Machine-learning estimates, not calculations

Task: estimate the estimated r2SCAN+rVV10 result for Ba3P4(100) on top of LiO(10-12).
Answer: work of separation W_sep 2 J m⁻²

Q: What does estimated r2SCAN+rVV10 give for Mo3Ga(110) on top of Ru5Si3(110)?
A: The work of separation W_sep is 5.4 J m⁻².

Q: What does estimated r2SCAN+rVV10 give for InGaSb2(100) [zincblende (110)] on top of MgCl2(0001)?
A: The work of separation W_sep is 0.2 J m⁻².

Q: What does estimated r2SCAN+rVV10 give for Pm-3m HoMg(100) on Pca21 ZrO2(100) (remark: this method failed a lab check: work of separation)?
A: The work of separation W_sep is 2.8 J m⁻².

Task: estimate the estimated r2SCAN+rVV10 result for Pm-3m ScPt3(100) on P43212 Cu2S(101) (remark: this method failed a lab check: work of separation).
Answer: work of separation W_sep 2.3 J m⁻²

Task: estimate the estimated r2SCAN+rVV10 result for Cu3Sn(001) on top of Fe(100).
Answer: work of separation W_sep 2.9 J m⁻²

Q: What does estimated r2SCAN+rVV10 give for Sr3SnO(100) on top of Ru(10-11)?
A: The work of separation W_sep is 2.4 J m⁻².

Q: What does estimated r2SCAN+rVV10 give for AlSb(110) on top of TlBiS2(10-14)?
A: The work of separation W_sep is 0.8 J m⁻².